Formula  Space group  Method  Valence-band hole effective mass [m₀]
hafnium tetrabromide  P2/c  ML-r2SCAN+rVV10  2.60
Hg3BeS4  F-43m  ML-r2SCAN+rVV10  0.77